HfGaCuIr<sub>6</sub>Rh<sub>3</sub> (F-43m, cubic) by ML-r²SCAN -> E<sub>form</sub> -0.29 eV/atom
amorphous Nd0.5Zr0.5O1.5N0.17 on monolayer WSe2 by ML-r2SCAN with hybrid band edges (remark: a learned potential made the glass; this method failed a lab check; 4f levels left out) -> ΔE<sub>c</sub> (Nd<sub>0.5</sub>Zr<sub>0.5</sub>O<sub>1.5</sub>N<sub>0.17</sub> relative to WSe<sub>2</sub>) 2.37 eV
NaMnAs<sub>2</sub>O<sub>7</sub> (P1, triclinic) by ML-HSE -> estimated E<sub>g</sub> 2.86 eV
Ca3PdN (Pm-3m), (210) surface by ML-r²SCAN -> surface energy σ 0.84 J/m2